All values below are estimates from a machine-learned model of what the named method would give, not calculations or measurements. Some random noise has been added.

In this work, the interstitial-to-cluster binding energy for one Co atom in an interstitial position trapped by a vacant site bordered by two Se in substitutional positions in germanium (remark: all defects neutral) at the ML-HSE06 level is 2.3 eV.
Going by ML-HSE06, the binding energy (neutral pair relative to its separate neutral parts, positive if bound) for one Ca atom in place of a host Zn atom next to a single Zr atom replacing Zn in ZnTe (F-43m) should be 0.46 eV.
The ML-r2SCAN interfacial segregation energy for Mg at a site normally held by Si sitting between the amorphous HfO1.22N0.52 film and the SiGe(001) surface (remark: an idealized interface; a learned potential made the glass) is -1.2 eV.
Next is the Co(0001)/CaF2(111) (fluorite structure) junction incorporating 9.2e14 atoms/cm² of O (remark: this method failed a lab check: a work of adhesion's change between two substrates), where ML-r2SCAN+rVV10 puts the relaxed interfacial work of separation at 0.4 J/m².
Going by ML-r2SCAN, the dopant segregation energy for substitutional Sb on the Si site at the interface between TiC and Si(111) (remark: an idealized interface) should be -1.46 eV.
The ML-HSE06 number for the binding energy (cost of moving the two defects far apart, all species neutral) of the nearest-neighbour configuration of the Sb-on-Si substitution and a single vanadium atom replacing Si in SiGe is 0.85 eV.
If you need the best-site segregation energy (interface minus semiconductor interior) for RuO2 on Si(001) with a single Ni interstitial at the interface (remark: an idealized interface), ML-r2SCAN gives -0.6 eV.
System: the interface between Cu(111) and MnP-type NiGe(111) containing a sheet density of 9.8e14 H atoms per cm² (remark: not checked against measurements); functional: ML-r2SCAN; film-substrate work of separation (including relaxation, with the impurity remaining on the surface where it is more stable): about 0.9 J/m².
Result for interstitial Ta bound to the vacancy-dopant cluster Al4V in Ge, ML-HSE06 level, trap binding energy (last interstitial only, all species neutral, positive if trapped): 2.53 eV.
We consider the complex formed when an extra Ni atom between lattice sites joins a single GeV defect in Si, for which the ML-HSE06 neutral-interstitial binding energy is 4.2 eV.
Checked the ML-r2SCAN+rVV10 relaxed adhesion energy (work per area to split the interface, minimized over which surface keeps the impurity) for an overlayer of Pd(001) on ZrO2(110) (polar orthorhombic hafnia structure) with a sheet density of 2.7e14 Zr atoms per cm² at the buried interface (remark: this method failed a lab check: a work of adhesion's change between two substrates) and got about 2.18 J/m².
The binding energy (separated minus paired, all defects neutral) for substitutional C on the Al site and one P atom in place of a host Al atom in adjacent positions in the AlN (P63mc) lattice, according to ML-HSE06, is 1.7 eV.
Within the ML-r2SCAN approximation, the segregation energy per dopant atom for one Mn atom in an interstitial position at the interface between Ni2Ga3 and Si(110) (remark: an idealized interface) takes the value -2.2 eV.
For the binding energy for vanadium occupying one Mg site next to one C atom in an interstitial position in MgO (Fm-3m) (remark: all defects neutral), the ML-HSE06 value is 5.8 eV.
ML-r2SCAN | interstitial Pt at the amorphous ScTaO4/Si(001) interface (remark: an idealized interface; a learned potential made the glass) | segregation energy (dopant energy at the best interface site minus that inside the semiconductor) | -0.3 eV
